Rough figures, taken from calculations and perturbed at random.

The table lists the approximate r²SCAN free energy of segregation to grain boundaries for tantalum containing dissolved rhenium at 700 kelvin as about -0.37 eV.
Result for Zn in Au at 450 K, approximate r²SCAN level, free energy of segregation to grain boundaries: -0.1 eV.
We consider silicon in hexagonal close-packed cobalt at 850 K, for which the approximate r²SCAN free energy of segregation to grain boundaries is about -0.17 eV.
With exchange and correlation described by approximate r²SCAN, the free energy of segregation to grain boundaries for Al in hcp Co at 800 K is about 0.1 eV.
Our approximate r²SCAN estimate of the free energy of segregation to grain boundaries for Cr in Ti at 450 K is about 0.09 eV.
Turning to cobalt containing dissolved technetium at 400 kelvin, the approximate r²SCAN free energy of segregation to grain boundaries amounts to about -0.5 eV.
The predicted free energy of segregation to grain boundaries for copper containing dissolved iodine at 800 kelvin, using approximate r²SCAN, is about -1.28 eV.
Note on Ru in Ti at 400 K: free energy of segregation to grain boundaries with approximate r²SCAN is -0.8 eV.
Evaluating the free energy of segregation to grain boundaries for gold containing dissolved manganese at 750 kelvin with approximate r²SCAN gives -0.19 eV.
